## Li3TlIn2O6 (space group C2/c)
ML-HSE06 results
predicted band gap: 2.9 eV

## ordered Cs0.75Rb0.25HgI0.75Br2.25 (space group P21, No. 4)
ML-HSE06 results
predicted band gap: 2.9 eV

## Ag2SiS3 (space group C222)
ML-HSE06 results
predicted band gap: 2.4 eV

## Rb2CuMnBr6 (space group P4/nmm, No. 129)
ML-HSE06 results
predicted band gap: 0.1 eV

## Ca2Ta2MnFe3O11 (space group P21/c, No. 14)
ML-HSE06 results
predicted band gap: 2.7 eV

## Cs3Ni2O4 (space group P21/c)
ML-HSE06 results
predicted band gap: 2.5 eV

## FeTiN2 (space group Fd-3m, No. 227)
ML-HSE06 results
predicted band gap: 0.0 eV

## Sr2HfAg6Se7 (space group C2/m, No. 12)
ML-GW (G0W0@r2SCAN) results
predicted band gap: 1.6 eV